Values estimated by a neural network for possibly hypothetical materials.

[ML-r2SCAN meta-GGA] GaCu11La (#12): shear modulus = 42.6 GPa
[ML-r2SCAN+rVV10 with HSE06 band edges] α-Bi2Ti4O11(100) with a tetragonal Sn(100) overlayer (remark: this method failed a lab check): Schottky barrier Φn = 0.52 eV
[ML-r2SCAN+U] In2MgF4 (#15): predicted energy band gap = 1.58 eV
[ML-r2SCAN meta-GGA] IrMgBa3O6 (#6): shear modulus = 44.2 GPa
[ML-r2SCAN+rVV10 with HSE06 band edges] Na2Ga2Te3S (C2), Mg on Ga's site, in the growth that favours it most (remark: further charges may be stable): midgap formation energy = 0.62 eV
[ML-r2SCAN meta-GGA] BiPt2Pd (#74): plasma frequency ωp = 3.55 eV
[ML-r2SCAN meta-GGA] Be2Te4O11Br2 (#2): predicted energy band gap = 2.47 eV
[ML-r2SCAN meta-GGA] BeSbF7 (#2), neutral vacant beryllium site, Be-rich: E_f = 12.63 eV